Approximate values from a learned model for known or invented materials.

Hg$_{2}$MnTe$_{3}$ (Imm2, orthorhombic) by ML-r2SCAN → electron effective mass 0.075 electron masses
Sr2In6GaF15 (P63mc) by ML-r2SCAN+rVV10 → electron effective mass 0.91 electron masses
Rb$_{4}$Re$_{2}$O$_{9}$ (P1, triclinic) by ML-r2SCAN → electron effective mass 8.7 electron masses
Sr$_{3}$As$_{2}$ (tristrontium diarsenide) (I$\bar{4}$2d, tetragonal) by ML-r2SCAN+rVV10 → electron effective mass 0.28 electron masses
Sr$_{3}$MgSe$_{4}$ (Pmn2$_{1}$, orthorhombic) by ML-r2SCAN+rVV10 → electron effective mass 0.36 electron masses
Mg2MoO5 (Cmcm) by ML-r2SCAN → electron effective mass 2.21 electron masses
CeDySe$_{3}$ (Pnma, orthorhombic) by ML-r2SCAN → electron effective mass 0.64 electron masses
Sr$_{2}$GaBiTe$_{5}$ (P4/mcc, tetragonal) by ML-r2SCAN+rVV10 → electron effective mass 0.224 electron masses
Ba$_{2}$Ce$_{3}$Sc$_{6}$Be$_{4}$N$_{14}$ (P6$_{3}$, hexagonal) by ML-r2SCAN → electron effective mass 9.0 electron masses
NaGe2Br5 (C2) by ML-r2SCAN+rVV10 → electron effective mass 0.47 electron masses
MgSb2Cl8·6H2O (P21/c) by ML-r2SCAN+U+rVV10 → electron effective mass 2.8 electron masses
Li$_{3}$AlO$_{4}$ (P2$_{1}$/m, monoclinic) by ML-r2SCAN+U → electron effective mass 1.16 electron masses
CaCsF$_{3}$ (Cmmm, orthorhombic) by ML-r2SCAN → electron effective mass 0.50 electron masses
C6H9Se3O3 (P21) by ML-r2SCAN+rVV10 → electron effective mass 2.9 electron masses
Li$_{5}$AgBr$_{6}$ (C2/m, monoclinic) by ML-r2SCAN+rVV10 → electron effective mass 0.41 electron masses
B$_{6}$H$_{5}$AgO$_{2}$Ga (P2$_{1}$2$_{1}$2$_{1}$, orthorhombic) by ML-r2SCAN+rVV10 → electron effective mass 2.12 electron masses
Sr4SiSb4 (P42/nmc) by ML-r2SCAN+rVV10 → electron effective mass 0.53 electron masses
MgHgBe2S4 (R-3m) by ML-r2SCAN+rVV10 → electron effective mass 0.40 electron masses
PH14C16Br4NO2 (P3) by ML-r2SCAN+rVV10 → electron effective mass 5.7 electron masses
Sm$_{3}$Lu$_{3}$Al$_{2}$O$_{12}$ (I$\bar{4}$, tetragonal) by ML-r2SCAN → electron effective mass 0.81 electron masses
Si$_{3}$H$_{5}$N$_{9}$O$_{3}$ (P2$_{1}$, monoclinic) by ML-r2SCAN+rVV10 → electron effective mass 3.8 electron masses
RbLiHgF$_{6}$ (P312, trigonal) by ML-r2SCAN → electron effective mass 18.0 electron masses
ordered K$_{0.6}$Li$_{0.4}$H$_{4}$F$_{5}$ (P$\bar{3}$m1, trigonal) by ML-r2SCAN → electron effective mass 0.67 electron masses
CsVO(SeO$_{4}$)$_{2}$ (C2/c, monoclinic) by ML-r2SCAN → electron effective mass 4.9 electron masses